Estimates, from a fitted model

For each compound: ML-estimated band gap [electron volts]; ML-estimated formation enthalpy [eV/atom]; ML-estimated high-frequency dielectric constant; ML-estimated characteristic Debye temperature [kelvin]
Te2Sb2S2Pb: 0.58 -0.28 21.9 170
CdBi0.96Sb0.04Se2I: 1.43 -0.49 10.2 150
Hf0.95Sn0.05O2: 5.74 -3.80 4.38 470
Sr0.5Eu0.5Sc2Te4: 0.75 -1.55 9.9 210
Ca0.94Sr0.06Be2P2: 1.60 -0.84 8.6 560
TiPt0.94Cu0.06Ge: 1.24 -0.84 16.1 330
GaSeCl7: 3.28 -0.83 3.41 150
GeSbOs: 0.45 -0.12 18.7 340
As0.8P0.2I3: 2.18 -0.13 6.9 110
Li2HgGeSe4: 1.72 -0.73 6.3 200
LuGd15O24: 5.43 -3.79 3.87 370
GaTe9: 0.56 -0.10 20.8 150
Sb0.9Bi5.1Te2O15: 2.89 -1.31 5.3 280
Cd3.99Zn0.01P2I3: 2.14 -0.47 6.7 160
CdPrTeSb: 0.77 -0.97 13.2 190
Sr2YInSe5: 2.36 -1.80 5.9 220
GaC0.0003N0.9997: 3.37 -0.75 5.1 640
SrSnO2 [R-3m]: 2.39 -2.29 4.76 270
Ba0.08TiPb0.92O3: 3.62 -2.58 5.9 320
Ga0.6Sb1.4Te0.3: 0.50 -0.21 17.6 220
Gd3MnO7: 2.36 -3.23 4.98 410
TlBi5Te8: 0.20 -0.21 31.0 150
YBi2F0.7Cl0.3O4: 2.66 -2.32 4.94 310
Mg2PbO4: 2.79 -2.17 3.98 440